Estimates for ideal, clean interfaces

TiSi2 (010) [Fddd] on a KErTe2 (10-14) substrate was studied in ML-r2SCAN+rVV10 (remark: this method failed a lab check: work of separation), where its work of separation equals 0.89 J/m².
HoHg (110) on an AlTi4N3 (0001) substrate was studied in ML-r2SCAN+rVV10, where its work of separation equals 3.18 J/m².
WC (11-20) on a KPrS2 (10-14) substrate was studied in ML-r2SCAN+rVV10 (remark: this method failed a lab check: work of separation), where its work of separation equals 1.27 J/m².
Ti3O (0001) on a Cs2P3 (111) substrate was studied in ML-r2SCAN+rVV10 (remark: this method failed a lab check: work of separation), where its work of separation equals 1.76 J/m².
I4/mmm NbGa3(001) on Pm-3m SrTiO3(110) was studied in ML-r2SCAN+rVV10 (remark: this method failed a lab check: work of separation), where its work of separation equals 1.27 J/m².
Within ML-r2SCAN+rVV10, AlB2 (10-12) on a TiAl3 (001) substrate is found to have a work of separation of 3.47 J/m².
I4/mmm Hf3Te2(001) on R-3m CuGaO2(01-12) was studied in ML-r2SCAN+rVV10 (remark: this method failed a lab check: work of separation), where its work of separation equals 0.44 J/m².
Within ML-r2SCAN+rVV10, Fm-3m Al(100) on Fm-3m Rh2P(110) is found to have a work of separation of 3.32 J/m².
Within ML-r2SCAN+rVV10, SrSe (100) on a CsCuO (100) substrate is found to have a work of separation of 0.56 J/m².
Within ML-r2SCAN+rVV10, TlAlF4 (001) on a CaMoO4 (001) substrate is found to have a work of separation of 0.32 J/m².
Within ML-r2SCAN+rVV10, Nd (0001) on a Nb4O5 (100) substrate is found to have a work of separation of 3.05 J/m².
AlF3 (01-12) on a BaAgSb (10-10) substrate was studied in ML-r2SCAN+rVV10, where its work of separation equals 0.36 J/m².
RbCl (100) on a K3AuO (100) substrate was studied in ML-r2SCAN+rVV10, where its work of separation equals 0.23 J/m².
Li (110) on a Ni2B (110) substrate was studied in ML-r2SCAN+rVV10, where its work of separation equals 2.86 J/m².
NbAs (103) on a LaZn (110) substrate was studied in ML-r2SCAN+rVV10, where its work of separation equals 2.18 J/m².
Within ML-r2SCAN+rVV10, GaP (100) on a Bi2TeO5 (100) substrate is found to have a work of separation of 0.69 J/m².
Within ML-r2SCAN+rVV10, AgMg(110) on CeO2(110) (fluorite structure) (remark: this method failed a lab check: a work of adhesion's change between two substrates) is found to have a work of separation of 1.58 J/m².
Within ML-r2SCAN+rVV10, Pm-3m HfRu(111) on Fd-3m LiGa(111) is found to have a work of separation of 3.51 J/m².
Within ML-r2SCAN+rVV10, Pm-3m FeCo(110) on P4/mmm TiAl(110) is found to have a work of separation of 4.16 J/m².
Within ML-r2SCAN+rVV10, Mo3Ga (110) on a rhombohedral GeTe (11-20) substrate (remark: this method failed a lab check: work of separation) is found to have a work of separation of 3.08 J/m².
I4/mcm CoSn2(110) on Fdd2 PdF4(010) was studied in ML-r2SCAN+rVV10 (remark: this method failed a lab check: work of separation), where its work of separation equals 4.52 J/m².
Ni3Si (110) on a PtAl (110) substrate was studied in ML-r2SCAN+rVV10, where its work of separation equals 4.26 J/m².
Within ML-r2SCAN+rVV10, Lu2Si2O7 (110) on a RbLaO2 (0001) substrate is found to have a work of separation of 0.27 J/m².
Within ML-r2SCAN+rVV10, WC (11-20) on a Nb5Si3 (101) substrate is found to have a work of separation of 5.17 J/m².
LaCrO3 (001) on a SrTa2O6 (100) substrate was studied in ML-r2SCAN+rVV10, where its work of separation equals 2.66 J/m².
VB2 (10-11) on a Ni3Sn4 (100) substrate was studied in ML-r2SCAN+rVV10, where its work of separation equals 3.08 J/m².
MgTe2 (110) on a Rb2O (110) substrate was studied in ML-r2SCAN+rVV10, where its work of separation equals 1.32 J/m².
Within ML-r2SCAN+rVV10, Pm-3m TmMg(110) on Pm-3m NbRh3(111) is found to have a work of separation of 3.83 J/m².
a film of Cu (001) on Pb-terminated PbTiO3 (100) was studied in ML-r2SCAN+rVV10 (remark: this method failed a lab check: a work of adhesion's change between two substrates), where its work of separation equals 0.86 J/m².
ScSi (111) on a TiC (100) substrate was studied in ML-r2SCAN+rVV10, where its work of separation equals 2 J/m².
Sb2Te (0001) on a MoP (0001) substrate was studied in ML-r2SCAN+rVV10, where its work of separation equals 2.2 J/m².
Within ML-r2SCAN+rVV10, Ti2GaC (0001) on a Ti3AlC2 (0001) substrate is found to have a work of separation of 4.86 J/m².